# Properties predicted by machine learning for possibly hypothetical materials (not first-principles results)

[ML-HSE06] IrPTe in Pbca, S on P's site (remark: further charges may be stable): transition level ε(+/0) measured from the VBM = 1.36 eV